Predictions of a model fitted to DFT for possibly hypothetical materials (not calculations):

ML-r2SCAN and HSE06 run on Nd3MnAlO7 (space group P63) finished: electronic dielectric constant = 3.95
ML-r²SCAN run on V3Pt–H-terminated diamond(100) interface finished: interface energy = 2.84 J m⁻²
ML-r2SCAN with HSE06's shift run on amorphous Ta81Zr13Hf6 oxide (remark: a learned potential made the glass; this method failed a lab check) finished: predicted band gap energy by the Tauc method = 4.70 eV
ML-r²SCAN run on TmNiBi intermetallic (space group P-62m, hexagonal) finished: electron-phonon resistivity at 300 K = 53 micro-ohm cm
ML-r2SCAN+rVV10 with HSE06 band edges run on V(110)/single-layer ZrS3 junction (remark: this method failed a lab check) finished: n-type Schottky barrier height = 0.01 eV
ML-r²SCAN run on ZnBaSiO4(11-20) slab (space group P6_3, hexagonal) finished: E_surf = 1.03 J m⁻²
ML-r²SCAN run on Mo, isolated Ru impurity finished: E_sol relative to the pure solute element = 0.60 eV
ML-r2SCAN+rVV10 run on KTaO3 (potassium tantalum oxide) (space group Amm2, orthorhombic), (120) surface finished: VBM depth below vacuum = 6.30 eV
ML-HSE run on Ag2InTlTe4 (space group I-4), Ni on In's site (remark: further charges may be stable) finished: (0/-) level relative to the valence band maximum = 0.01 eV
ML-r²SCAN run on interface between CuMg and a-HfO2 (remark: a learned potential made the glass) finished: ideal work of separation with unrelaxed surfaces = 2.00 J m⁻²
ML-HSE run on MgZnSbF (space group P4/nmm), (001) surface, from the bulk band edges finished: VBM depth below vacuum = 4.33 eV
ML-r2SCAN+rVV10 run on 2L-TaOsSe4 (remark: this method failed a lab check) finished: ideal work of separation = 0.356 J m⁻²
ML-r²SCAN run on RhBi3Hg3SnO12 (space group C2/c, monoclinic) finished: predicted band-gap energy = 0.16 eV
ML-r2SCAN+rVV10 with HSE06 band edges run on ZrSiTe/single-layer BiOCl junction (remark: this method failed a lab check) finished: n-type Schottky barrier height = 0.21 eV
ML-r2SCAN+rVV10 with HSE06 band edges run on Rh(111)/single-layer InSe junction (remark: this method failed a lab check) finished: n-type Schottky barrier height = 0.52 eV
ML-r2SCAN+U run on SnAs2O4 (space group P4_2/mbc, tetragonal) finished: conduction-band effective mass = 0.85 m_0
ML-HSE06+SOC run on Hg0.5Zn0.5S/Al0.25Ga0.75As0.4375P0.5625 interface, coherently strained to (001)-oriented GaAs (remark: this method failed a lab check) finished: conduction band offset ΔEc (positive if lower in Hg0.5Zn0.5S) = 0.99 eV
ML-r2SCAN+rVV10 run on glassy Zn16.9W11.6Si5.6In1.1O64.7 (remark: a learned potential made the glass) finished: E_form = -2.14 eV per atom
ML-r2SCAN+U run on K2Ti2O5 (space group C2/m) finished: E_f = -2.92 eV per atom
ML-r2SCAN+rVV10 with HSE06 band edges run on Pm-3m YbIn(111) on F-43m BAs(110) (remark: this method failed a lab check) finished: n-type Schottky barrier height = 1.41 eV
ML-r2SCAN+rVV10 run on amorphous Si57Al28Co9Ti6 oxide (remark: a learned potential made the glass) finished: ρ = 2.63 g/cm³
ML-r²SCAN run on fcc Zn, isolated Er impurity finished: E_sol relative to the pure solute element = -0.76 eV
ML-r²SCAN run on Hf8Fe17Ge7 (hafnium iron germanide) (space group P4/mmm, tetragonal) finished: plasma frequency = 1.82 eV
ML-r²SCAN run on Au2Sn9AlNb2Sc4 (space group Pmm2, orthorhombic) finished: predicted band-gap energy = 0.00 eV